Estimates only: a machine-learned model predicted what each named method would give, and no value below is a calculation or measurement. Some random noise has been added.

For reference, the ML-r2SCAN dopant segregation energy (positive if the dopant prefers the semiconductor interior to every interface site) for a single Cl interstitial at the interface between NiSi2 and Ge(111) (remark: an idealized interface) is -1.0 eV.
For the interfacial segregation energy for Li at an interstitial site at the Si(111) face beneath a layer of CoSi (remark: an idealized interface), the ML-r2SCAN value is -1.2 eV.
With ML-r2SCAN, the segregation energy (negative when the best interface site is more stable than a site inside the semiconductor) for one Zr atom in an interstitial position sitting between the Zr5Te4 film and the Si(001) surface (remark: an idealized interface) is -2.3 eV.
Entry for the As-on-Ge substitution at the interface of NiGe (MnP type) on Ge(111) (remark: an idealized interface): ML-r2SCAN segregation energy (dopant energy at the best interface site minus that inside the semiconductor) = -0.8 eV.
For one Zn atom in place of a host Ge atom at the boundary between Ge(110) and a film of W (remark: an idealized interface), ML-r2SCAN gives the interfacial segregation energy (energy at the preferred interface site, taking the semiconductor interior as zero) as about -0.8 eV.
For vanadium at an interstitial site at the interface that Si(001) forms with NbN (remark: an idealized interface), the segregation energy (minimum dopant energy over interface sites minus its energy within the semiconductor) expected from ML-r2SCAN is -2.9 eV.
Using ML-r2SCAN, we find that the interface segregation energy for one Pd atom in an interstitial position at the interface of Si(111) with an overlayer of Lu3Si5 (AlB2 type with ordered vacancies) (remark: an idealized interface) is -1.2 eV.
[ML-r2SCAN] The segregation energy per dopant atom for NbCr2 on Si(111) with the Zr interstitial at the interface (remark: an idealized interface) is -2.40 eV.
When Zr2Si on Ge(111) with C substituting for Ge at the interface (remark: an idealized interface) is treated with ML-r2SCAN, the bulk-to-interface transfer energy (dopant energy at the best interface site minus that in the semiconductor) is about -1.67 eV.
For a system consisting of the Sc5Si3/SiGe(001) interface with S occupying one Si site (remark: an idealized interface), the ML-r2SCAN minimum segregation energy (interface minus semiconductor interior, at the most favourable site) is -3.8 eV.
If you need the interface segregation energy (referenced to the dopant inside the semiconductor, negative if the best interface site attracts it) for the YZn/Si(110) interface with a single C interstitial (remark: an idealized interface), ML-r2SCAN gives about -2.58 eV.
When one Cu atom in an interstitial position at the interface of Si(110) with an overlayer of Pt (fcc) (remark: an idealized interface) is treated with ML-r2SCAN, the segregation energy is about -1.5 eV.
Here the segregation energy for an interstitial Na atom where ScGa2 meets Si(001) (remark: an idealized interface) is given by ML-r2SCAN as about -0.2 eV.
